Estimates, from a fitted model

# ML-estimated hardness [HV]
NaSn6 108
EuNdAgS3 (Pnma, orthorhombic) 192
LuO12 217
Na2Ga6Fe5S16 309
CrSb2O5 423
CsZr2CuTe4 218
NbC2 3237
Cu2GaPt 416
Ta6Ga3Re3B2C3 877
TiIn3 200
Dy0.7Ta0.3C 1074
TaPtRh3 457
O2HAs 168
ordered ZrSi0.5Sn0.5 648
Pt0.96Au0.04 95
AlPMo 731
Ta0.06Fe0.94B4 1784
Cmcm Y3Co1.07Al2.93 568
AgNi4Au 258
P3CuSiSe7 221
Pm-3m AlNi3C 720
Be3Al1.4Ga0.6Si6O18 1336
Ag0.2Li0.8I 47.7
Nb3Ga0.4Sn0.6 742